Machine-learning estimates, not calculations

ML-predicted HSE06 run on monoclinic HfO2 (space group P21/c), interstitial tungsten (W(i)) diffusion, neutral charge state finished: migration barrier = 2.92 eV
surrogate HSE06 run on GaAs (space group F-43m), Mn migration by the interstitial mechanism, zinc-blende, charge 0 finished: migration barrier = 0.4 eV
ML-estimated r²SCAN run on zinc-blende ZnTe (space group F-43m), interstitial vanadium diffusion, 2+ charge state finished: migration barrier = 1.25 eV
ML-r²SCAN run on diamond-cubic Ge (space group Fd-3m), interstitial silicon (Si(i)) diffusion, 2+ charge state finished: migration barrier = 1.1 eV
ML-estimated HSE06 run on SiC (space group P63mc), N migration by the vacancy mechanism, 4H, on Si's site, paired with a vacancy of Si, charge 0 finished: migration barrier = 6.96 eV
ML-predicted r²SCAN run on ordered zinc-blende InGaAs2 (space group P-4m2), vacancy-mediated iodine diffusion on the arsenic sublattice, 3+ charge state finished: migration barrier = 2.46 eV
ML-predicted HSE06 run on GaN (space group P63mc), W migration by the vacancy mechanism, wurtzite, on Ga's site, paired with a vacancy of Ga, charge 0 finished: migration barrier = 3 eV
ML-predicted r²SCAN run on zinc-blende InP (space group F-43m), vacancy-mediated rhenium diffusion on the indium sublattice, 1- charge state finished: migration barrier = 2.17 eV
surrogate r²SCAN run on monoclinic ZrO2 (space group P21/c), interstitial cobalt (Co(i)) diffusion, 1+ charge state finished: migration barrier = 2.81 eV
ML-HSE06 run on Al2O3 (space group C2/m), Te migration by the vacancy mechanism, θ-phase, on O's site, paired with a vacancy of O, charge +2 finished: migration barrier = 2.96 eV
surrogate r²SCAN run on zinc-blende ZnSe (space group F-43m), interstitial gold (Au(i)) diffusion, 1- charge state finished: migration barrier = 0.74 eV
estimated r²SCAN run on wurtzite AlN (space group P63mc), interstitial hafnium (Hf(i)) diffusion, neutral charge state finished: migration barrier = 2.01 eV
ML-predicted HSE06 run on rhombohedral LiTaO3 (space group R3c), interstitial arsenic (As(i)) diffusion, 1- charge state finished: migration barrier = 0.71 eV
ML-predicted r²SCAN run on bixbyite In2O3 (space group Ia-3), interstitial selenium (Se(i)) diffusion, 4+ charge state finished: migration barrier = 1.53 eV
ML-estimated r²SCAN run on zinc-blende GaSb (space group F-43m), interstitial fluorine (F(i)) diffusion, 1+ charge state finished: migration barrier = 1.11 eV
ML-r²SCAN run on WSe2 (space group P63/mmc), Ta migration by the interstitial mechanism, bulk 2H, charge +1 finished: migration barrier = 1.53 eV